Predictions of a model fitted to DFT for known or invented materials:

[ML-r2SCAN meta-GGA] tetragonal Sn₂PdSr (#121), (001) facet: surface energy = 0.70 J/m²
[ML-r2SCAN+rVV10] Mg4Cd5TeS8 (C2), (11-1) surface: surface energy = 0.60 J/m²
[ML-DFT (PBEsol)] Sc4ZrN5 (I4/mmm), (001) surface: surface energy = 1.44 J/m²
[ML-r2SCAN meta-GGA] TcAlSi (P4/nmm), (110) surface: surface energy = 2.16 J/m²
[ML-r2SCAN+U] NiAl4IrO9 (P-1), (111) surface: surface energy = 1.70 J/m²
[ML-r2SCAN+D4] trigonal CdBi₄Te₇ (#164), (0001) facet: surface energy = 0.11 J/m²
[ML-r2SCAN meta-GGA] trigonal Sn₂ZrHf₂Rb₄O₁₂ (#164), (101̄2) facet: surface energy = 1.04 J/m²
[ML-r2SCAN+rVV10] monoclinic GaYCaSiO₆ (#4), (112̄) facet: surface energy = 1.63 J/m²
[ML-r2SCAN+D4] orthorhombic SnMnBaS₄ (#43), (010) facet: surface energy = 0.52 J/m²
[ML-r2SCAN meta-GGA] orthorhombic AgZnBe₃YSrTe₇ (#42), (001) facet: surface energy = 0.42 J/m²
[ML-r2SCAN meta-GGA] orthorhombic YBiCr₂O₆ (#62), (110) facet: surface energy = 1.41 J/m²
[ML-r2SCAN meta-GGA] triclinic GeMoO₄ (#2), (11̄0) facet: surface energy = 1.16 J/m²